A fitted model's guesses for real and hypothetical materials (not first-principles results):

Q: What does ML-r2SCAN+U+rVV10 give for the (111) surface of Hf9AgH8C3N3O5 (C2, no. 5)?
A: The surface energy per unit area is 1.32 J/m^2.

Q: What does ML-r2SCAN meta-GGA give for the (102) surface of AsCo (P21/m, no. 11)?
A: The surface energy per unit area is 0.94 J/m^2.

Q: What does ML-r2SCAN meta-GGA give for the (10-16) surface of Zr3O4N (P-6m2)?
A: The surface energy per unit area is 1.23 J/m^2.

Task: estimate the ML-r2SCAN meta-GGA result for the (11-1) surface of Sr3Li4Si2N6 (C2/m, no. 12).
Answer: surface energy per unit area 0.92 J/m^2

Q: What does ML-r2SCAN meta-GGA give for the (10-13) surface of Sn9MnGe2O24 (P3m1, no. 156)?
A: The surface energy per unit area is 1.30 J/m^2.

Q: What does ML-r2SCAN meta-GGA give for the (0001) surface of Al2CaP2Te (R3m, no. 160)?
A: The surface energy per unit area is 0.54 J/m^2.

Q: What does ML-r2SCAN+rVV10 give for the (210) surface of TlSe2 (I4/mcm, no. 140)?
A: The surface energy per unit area is 0.33 J/m^2.

Q: What does ML-r2SCAN+rVV10 give for the (110) surface of Ca2SrBaTe4 (P2/m, no. 10)?
A: The surface energy per unit area is 0.59 J/m^2.

Q: What does ML-r2SCAN+rVV10 give for the (0001) surface of GaLaSb2 (P6/mmm, no. 191)?
A: The surface energy per unit area is 0.74 J/m^2.

Task: estimate the ML-r2SCAN meta-GGA result for the (011) surface of Ta2P (Pnma, no. 62).
Answer: surface energy per unit area 2.25 J/m^2

Q: What does ML-r2SCAN meta-GGA give for the (210) surface of potassium aluminate (Pna21, no. 33)?
A: The surface energy per unit area is 1.19 J/m^2.

Task: estimate the ML-r2SCAN+rVV10 result for the (10-17) surface of DyKTe2 (R-3m, no. 166).
Answer: surface energy per unit area 0.47 J/m^2